Learned estimates of DFT results (not simulated directly):

With ML-r2SCAN+rVV10, we obtain for Rb4RhAuAs2 (C2/m) an atomic volume of 31.4 Å³ per atom.